Machine-learning estimates, not calculations

With estimated r2SCAN meta-GGA, we obtain for migration of the nickel interstitial in HfO₂ (Pca2₁, #29) (polar orthorhombic, 1+ charge state) a migration barrier of 1.49 eV.
Calculations on the carbon–vacancy pair moving on the oxygen sublattice in GeO₂ (P3₁21, #152) (α-quartz, neutral charge state) with ML-predicted r2SCAN meta-GGA yield a migration barrier of 3.03 eV.
With ML-r2SCAN meta-GGA, we obtain for migration of the bromine interstitial in CaF₂ (Fm3̄m, #225) (fluorite-type, 1- charge state) a migration barrier of 0.86 eV.
With ML-predicted r2SCAN meta-GGA, we obtain for migration of the tin interstitial in Y₃Al₅O₁₂ (Ia3̄d, #230) (garnet, neutral charge state) a migration barrier of 0.73 eV.
With ML-predicted r2SCAN meta-GGA, we obtain for the phosphorus–vacancy pair moving on the cobalt sublattice in CoSi₂ (Fm3̄m, #225) (fluorite-type) a migration barrier of 3 eV.
Calculations on Mn migration by the interstitial mechanism in SiGe (F-43m) (ordered zinc-blende, charge +3) with ML-r2SCAN meta-GGA yield a migration barrier of 0.89 eV.
With estimated r2SCAN meta-GGA, we obtain for migration of the fluorine interstitial in TiO₂ (I4₁/amd, #141) (anatase, 1- charge state) a migration barrier of 0.53 eV.
With estimated r2SCAN meta-GGA, we obtain for the selenium–vacancy pair moving on the sulfur sublattice in ZnS (F4̄3m, #216) (zinc-blende, 2+ charge state) a migration barrier of 1.79 eV.